## RbHPO3F (#14)
ML-r²SCAN results
CBM effective mass: 0.53 m_e

## RbIn3Ge2Se4 (#186)
ML-HSE06 with spin-orbit coupling where it matters, over all directions results
CBM effective mass: 0.178 m_e

## CsLiO (#129)
ML-r²SCAN results
CBM effective mass: 0.49 m_e

## Nd3N2SeBr (#2)
ML-r2SCAN+rVV10 results
CBM effective mass: 1.07 m_e

## CsCuZrSe3 (#63)
ML-r2SCAN+rVV10 results
CBM effective mass: 0.67 m_e

## Cs2Y6BeO11 (#12)
ML-r²SCAN results
CBM effective mass: 0.94 m_e

## Hf2ON2 (P1)
ML-r²SCAN results
CBM effective mass: 0.83 m_e

## Cu2CdSiTe2S2 (#42)
ML-r²SCAN results
CBM effective mass: 0.219 m_e

## SrAc2Al2O7 (#139)
ML-r²SCAN results
CBM effective mass: 0.57 m_e

## Pr3H17C9S3O26 (#78)
ML-r2SCAN+rVV10 results
CBM effective mass: 13.5 m_e

## K16La7YBi8S32 (#166)
ML-r2SCAN+rVV10 results
CBM effective mass: 0.78 m_e

## NaLiS3 (#2)
ML-r²SCAN results
CBM effective mass: 0.67 m_e

## Nb2Te2Pt2N5Cl5O (#4)
ML-r2SCAN+rVV10 results
CBM effective mass: 2.23 m_e

## C17H12Pr2O4 (#2)
ML-r2SCAN+rVV10 results
CBM effective mass: 5.9 m_e

## Na2H4TeO6 (R3)
ML-r2SCAN+rVV10 results
CBM effective mass: 0.57 m_e

## TlAg2RhF6 (R-3)
ML-r²SCAN results
CBM effective mass: 0.98 m_e